Machine-learning estimates for materials that may not exist (not simulated directly)

[ML-HSE06 on a learned potential's paths] MgNiSb2 in P21/c, Mg migration by the vacancy mechanism, path: the easiest: migration barrier = 1.29 eV